Surrogate-model predictions for possibly hypothetical materials:

K2CeSi6O15 [C2/c, No. 15], (31-4) facet by ML-r2SCAN => ionization potential 6.06 eV
CaTi2N3 [Immm], neutral N vacancy, N-rich by ML-r2SCAN => formation energy 3.18 eV
potassium copper vanadium selenide KCu2VSe4 [Ama2, No. 40] by ML-r2SCAN+rVV10 => bulk modulus 26.7 GPa
hafnium germanate [I4_1/a, No. 88], V_Hf, under the most favorable growth conditions for the defect by ML-r2SCAN with HSE06 band edges (remark: further charges may be stable) => formation energy with Fermi level in mid gap 3.65 eV
ZrTaN [P3m1] by ML-r2SCAN => resistivity at 300 K 20.9 μΩ cm
tricadmium silicate [P4/nmm, No. 129], P_Si by ML-DD-RSH-CAM (remark: further charges may be stable) => transition level above valence band (+1/0) 3.78 eV
melt-quenched amorphous 75.5SiO2·18.1ZrO2·6.4Al2O3 by ML-r2SCAN+rVV10 (remark: a learned potential made the glass) => density 2.74 g/cm³
melt-quenched amorphous 55.2SnO2·14.9Ga2O3·29.9ZnO by ML-r2SCAN+rVV10 (remark: a learned potential made the glass) => formation energy -1.78 eV/atom